# Predictions of a model fitted to DFT for possibly hypothetical materials

Task: estimate the ML-r²SCAN+rVV10 result for a-PbO-TeO2 (molar ratio 59:41) (remark: a learned potential made the glass).
Answer: formation energy -1.21 eV/atom

Task: estimate the ML-r²SCAN+rVV10 result for a-P63Na37 (density 3.122 g/cm³) (remark: a learned potential made the glass).
Answer: formation energy -0.08 eV/atom

Q: What does ML-r²SCAN+rVV10 give for a-S45Sb24Te21Hf10 (remark: a learned potential made the glass)?
A: The formation energy is -0.39 eV/atom.

Task: estimate the ML-r²SCAN+rVV10 result for amorphous GeO2/Al2O3-doped SiO2 (6.2 mol% GeO2 and 3.1 mol% Al2O3) (remark: a learned potential made the glass).
Answer: formation energy -2.90 eV/atom

Q: What does ML-r²SCAN+rVV10 give for amorphous Hf67Ta33 oxide (remark: a learned potential made the glass)?
A: The formation energy is -3.49 eV/atom.

Q: What does ML-r²SCAN+rVV10 give for amorphous Ga56Lu44 at 2.043 g/cm³ (remark: a learned potential made the glass)?
A: The formation energy is -0.50 eV/atom.

Task: estimate the ML-r²SCAN+rVV10 result for amorphous Al45Se43Zn12 oxide (remark: a learned potential made the glass).
Answer: formation energy -2.06 eV/atom

Q: What does ML-r²SCAN+rVV10 give for a-Al2O3-Sc2O3-Y2O3 (22 mol% Sc2O3 and 5 mol% Y2O3, balance Al2O3) (remark: a learned potential made the glass)?
A: The formation energy is -3.39 eV/atom.

Task: estimate the ML-r²SCAN+rVV10 result for a-B2O3-SiO2-Al2O3 (molar ratio 35.7:57.1:7.1) (remark: a learned potential made the glass).
Answer: formation energy -2.77 eV/atom

Task: estimate the ML-r²SCAN result for amorphous Co48Fe37P9C6 (remark: a learned potential made the glass).
Answer: formation energy 0.04 eV/atom

Task: estimate the ML-r²SCAN+rVV10 result for amorphous Al66Ba26Ir8 oxide (remark: a learned potential made the glass).
Answer: formation energy -3.13 eV/atom

Task: estimate the ML-r²SCAN+rVV10 result for a-Hf0.71Si0.18Sr0.11O0.89N0.67 (remark: a learned potential made the glass).
Answer: formation energy -2.67 eV/atom

Q: What does ML-r²SCAN give for amorphous Co79Ba21 alloy (remark: a learned potential made the glass)?
A: The formation energy is 0.12 eV/atom.

Q: What does ML-r²SCAN+rVV10 give for a-S42P30Ge28 (remark: a learned potential made the glass)?
A: The formation energy is -0.12 eV/atom.

Q: What does ML-r²SCAN+rVV10 give for amorphous Ta52Si20Bi15Hf13 oxide (remark: a learned potential made the glass)?
A: The formation energy is -2.91 eV/atom.

Q: What does ML-r²SCAN+rVV10 give for amorphous Al43Hf30Zr27 oxide (remark: a learned potential made the glass)?
A: The formation energy is -3.51 eV/atom.

Q: What does ML-r²SCAN+rVV10 give for a-Al2O3-ZrO2-TiO2 (molar ratio 46:46.7:7.3) (remark: a learned potential made the glass)?
A: The formation energy is -3.38 eV/atom.

Q: What does ML-r²SCAN+rVV10 give for a-Si0.77Y0.23O0.58N0.87 (remark: a learned potential made the glass)?
A: The formation energy is -1.99 eV/atom.

Task: estimate the ML-r²SCAN+rVV10 result for a-Si0.51B0.28C0.11H0.1 (density 2.402 g/cm³) (remark: a learned potential made the glass).
Answer: formation energy 0.27 eV/atom

Q: What does ML-r²SCAN+rVV10 give for a-In43Te37S20 (remark: a learned potential made the glass)?
A: The formation energy is -0.40 eV/atom.

Task: estimate the ML-r²SCAN+rVV10 result for a-P2O5-SiO2-ZrO2-In2O3 (molar ratio 52.8:25.2:17.3:4.7) (remark: a learned potential made the glass).
Answer: formation energy -2.55 eV/atom

Task: estimate the ML-r²SCAN+rVV10 result for amorphous Se60Sn26Ta14 oxide (remark: a learned potential made the glass).
Answer: formation energy -1.56 eV/atom

Q: What does ML-r²SCAN+rVV10 give for a-SiO2-B2O3-La2O3 (molar ratio 72.6:16.6:10.8) (remark: a learned potential made the glass)?
A: The formation energy is -3.01 eV/atom.

Q: What does ML-r²SCAN+rVV10 give for a-Si0.71Mg0.21Sc0.08O1.21N0.36 (remark: a learned potential made the glass)?
A: The formation energy is -2.56 eV/atom.

Task: estimate the ML-r²SCAN+rVV10 result for amorphous SrO/La2O3-doped B2O3 (13.1 mol% SrO and 1.9 mol% La2O3) (remark: a learned potential made the glass).
Answer: formation energy -2.66 eV/atom

Q: What does ML-r²SCAN+rVV10 give for a-Te51Ta32As17 (remark: a learned potential made the glass)?
A: The formation energy is -0.25 eV/atom.

Task: estimate the ML-r²SCAN+rVV10 result for a-N0.71H0.29 (density 1.629 g/cm³) (remark: a learned potential made the glass).
Answer: formation energy -0.09 eV/atom

Q: What does ML-r²SCAN+rVV10 give for a-HfO2-SiO2-Al2O3-Lu2O3 (molar ratio 50:33.7:8.7:7.6) (remark: a learned potential made the glass)?
A: The formation energy is -3.42 eV/atom.

Task: estimate the ML-r²SCAN+rVV10 result for amorphous Al74Si10Y9Hf7 oxide (remark: a learned potential made the glass).
Answer: formation energy -3.30 eV/atom

Q: What does ML-r²SCAN+rVV10 give for a-TeO2-ZrO2-Ta2O5-La2O3 (molar ratio 72.9:16.6:7.2:3.3) (remark: a learned potential made the glass)?
A: The formation energy is -1.90 eV/atom.

Task: estimate the ML-r²SCAN+rVV10 result for amorphous Ge58Sn4Se38 (remark: a learned potential made the glass).
Answer: formation energy -0.05 eV/atom

Task: estimate the ML-r²SCAN+rVV10 result for a-S73Se17Sb10 (remark: a learned potential made the glass).
Answer: formation energy 0.06 eV/atom